crystal	method	remark	electron barrier [eV]
film of TaMoN on AlGaN2(0001)	ML-r²SCAN with HSE06 band edges	this method failed a lab check	1.39
film of V3Pd on GaP(001)	ML-r²SCAN with HSE06 band edges	this method failed a lab check	1.16
film of PdTe on O-terminated diamond(001)	ML-r²SCAN with HSE06 band edges	this method failed a lab check	2.65
YZn on diamond(110)	ML-r²SCAN with HSE06 band edges	this method failed a lab check	4.34